Surrogate-model predictions

* NbB(111) [Cmcm]/VN(100) [Fm-3m]: estimated r²SCAN+rVV10 work of separation 3.2 J/m²
* Tm(10-11) [P63/mmc]/TaS2(0001) [P63/mmc]: estimated r²SCAN+rVV10 work of separation 3.3 J/m²
* P63/mcm Hf5Si3(10-10) on Pnma LaCrO3(100): estimated r²SCAN+rVV10 (remark: this method failed a lab check: work of separation) work of separation 3.5 J/m²
* Li2Se(111) [Fm-3m]/InTaO4(010) [P2/c]: estimated r²SCAN+rVV10 work of separation 0.8 J/m²
* Ir3Si(001) [I4/mcm]/MgPd(100) [Pm-3m]: estimated r²SCAN+rVV10 work of separation 3.6 J/m²
* I4/mmm Y2BiO2(101) on Fm-3m Co2FeAl(111): estimated r²SCAN+rVV10 work of separation 2.3 J/m²
* V3Ge(100) [Pm-3n]/VRh3(100) [Pm-3m]: estimated r²SCAN+rVV10 work of separation 4.7 J/m²
* TaIr3(111) [Pm-3m]/Ti3SiC2(0001) [P63/mmc]: estimated r²SCAN+rVV10 work of separation 5.6 J/m²